Learned estimates of DFT results for known or invented materials (not simulated directly):

[ML-r2SCAN+U shifted to the HSE06 gap] triclinic Co3CuAs2CO11 [P1, No. 1]: estimated blueshift of the absorption onset from the bandgap = 0.077 eV
[ML-r2SCAN+rVV10 shifted to the HSE06 gap] Tl2RbOCl [Cmcm]: estimated blueshift of the absorption onset from the bandgap = 0.194 eV